About these data: all values are estimated by a machine-learned model of the named method and are neither calculated nor measured. Some random noise has been added.

Result for a silver–gold defect pair (Ag_Ge–Auᵢ) in zincblende SiGe (F4̄3m, #216, ordered alloy phase), estimated DFT-HSE06 level, pair binding energy for neutral pair from neutral constituents (positive = bound): about 2.12 eV.
The short answer is that the estimated DFT-HSE06 binding energy (neutral pair from neutral constituents, > 0 is attractive) for the Mn_i–Ag_i center in diamond cubic silicon (Fd-3m) is 0.51 eV.
Estimated DFT-HSE06 predicts the binding energy (positive if they attract) (between neutral defects) for a nearest-neighbor Zr$_{Si}$–C$_{i}$ pair in zinc blende SiGe (modeled as an ordered alloy) to be 1.71 eV.
Property: neutral-interstitial binding energy; system: a vacant site bordered by four Be in substitutional positions in α-Ge after capturing the gold interstitial; estimated DFT-HSE06 value: 4.4 eV.
Estimated DFT-HSE06 predicts the complex binding energy for neutral pair from neutral constituents (> 0 is attractive) for the Y_Ge–Feᵢ complex in α-germanium to be 1.97 eV.
For a pair made of a substitutional C dopant and a substitutional Te dopant (C_Si–Te_Si) in diamond cubic silicon (Fd3̄m, No. 227), the pair binding energy for neutral defects (isolated defects minus complex) at the estimated DFT-HSE06 level of theory is 0.6 eV.
The estimated DFT-HSE06 number for the Eb for neutral defects (isolated defects minus complex) of As on Si's site next to Cr on Si's site in zinc-blende SiGe (F-43m, an ordered alloy) is 1.6 eV.
Based on estimated DFT-HSE06, the stepwise interstitial binding energy for the defect in silicon made by adding a single carbon interstitial to the Ga3V cluster (remark: all defects neutral) is estimated at 4.5 eV.
